# Values estimated by a neural network for possibly hypothetical materials (not first-principles results)

formula  space group  theory  magnitude of the conduction-band spin splitting [meV]
monoclinic BaGe<sub>7</sub>Lu<sub>6</sub>O<sub>24</sub>  P2<sub>1</sub>/m  ML-r2SCAN + SOC  0.0
orthorhombic Ba<sub>6</sub>H<sub>26</sub>Sr<sub>7</sub>  Immm  ML-r2SCAN + SOC  0.0
tetragonal Cs<sub>4</sub>S<sub>5</sub>U  I4/m  ML-r2SCAN + SOC  0.0
orthorhombic As<sub>2</sub>Ba<sub>5</sub>OS  Cmc2<sub>1</sub>  ML-r2SCAN + SOC  0.0
AlNbO3  P-1  ML-r2SCAN + SOC  0.0
orthorhombic CuInS<sub>3</sub>Zr  Pnma  ML-r2SCAN + SOC  0.0
C12H11BO3S2  P21  ML-r2SCAN + SOC  0.0
orthorhombic Br<sub>4</sub>Cs<sub>2</sub>Se  Cmmm  ML-r2SCAN + SOC  0.0
Rb2ZnIr2O6  C2/m  ML-r2SCAN + SOC  0.0
orthorhombic Au<sub>2</sub>Ge<sub>12</sub>Rb<sub>9</sub>Sn  Pmmn  ML-r2SCAN + SOC  0.0
monoclinic Ga<sub>2</sub>Mg<sub>2</sub>N<sub>5</sub>P  Cm  ML-r2SCAN + SOC  0.0
trigonal ordered Ba<sub>0.25</sub>Sr<sub>0.75</sub>NaF<sub>3</sub>  P-31m  ML-r2SCAN + SOC  0.0
triclinic Rb<sub>2</sub>S<sub>3</sub>Ta  P-1  ML-r2SCAN + SOC  0.0
monoclinic Ba<sub>2</sub>PaRb<sub>3</sub>Se<sub>6</sub>  P2<sub>1</sub>  ML-r2SCAN + SOC  5.3
monoclinic O<sub>16</sub>P<sub>4</sub>Sc<sub>2</sub>Sr<sub>3</sub>  P2<sub>1</sub>  ML-r2SCAN + SOC  0.1
RbTl2InH4  P2/m  ML-r2SCAN + SOC  0.0
monoclinic Br<sub>15</sub>EuGaLa<sub>6</sub>LiOs  Cc  ML-r2SCAN + SOC  1.0
orthorhombic CaP<sub>2</sub>S<sub>4</sub>  Cmcm  ML-r2SCAN + SOC  0.0
tetragonal ordered In<sub>1.2</sub>Ga<sub>0.8</sub>Te<sub>5</sub>  I-4  ML-r2SCAN + SOC  12.1
monoclinic C<sub>12</sub>H<sub>8</sub>Ag<sub>2</sub>FeN<sub>8</sub>  C2/c  ML-r2SCAN + SOC  0.0
rhombohedral AsCsRhS<sub>3</sub>Sc  R-3  ML-r2SCAN + SOC  0.0
monoclinic As<sub>6</sub>Ca<sub>3</sub>CeTh<sub>2</sub>  C2/m  ML-r2SCAN + SOC  0.0
triclinic CaCr<sub>3</sub>O<sub>18</sub>Pd<sub>3</sub>Sr<sub>2</sub>  P1  ML-r2SCAN + SOC  0.9
monoclinic AcCl<sub>5</sub>LiNa  C2/c  ML-r2SCAN + SOC  0.0
orthorhombic S<sub>4</sub>SeZr  Pmn2<sub>1</sub>  ML-r2SCAN + SOC  0.1
monoclinic Ba<sub>2</sub>CuLi<sub>2</sub>RbSe<sub>8</sub>Th<sub>2</sub>  P2<sub>1</sub>/m  ML-r2SCAN + SOC  0.0
triclinic C<sub>28</sub>H<sub>24</sub>N<sub>6</sub>NiO<sub>4</sub>S<sub>4</sub>  P-1  ML-r2SCAN + SOC  0.0
Hf2ZnGe2O7  C2/c  ML-r2SCAN + SOC  0.0
orthorhombic GaIS  Pmn2<sub>1</sub>  ML-r2SCAN + SOC  1.0
monoclinic BN<sub>2</sub>Na<sub>3</sub>  P2<sub>1</sub>/c  ML-r2SCAN + SOC  0.0
triclinic H<sub>22</sub>PbC<sub>19</sub>N<sub>8</sub>O<sub>12</sub>  P-1  ML-r2SCAN + SOC  0.0
CaBAsO5  C2/c  ML-r2SCAN + SOC  0.0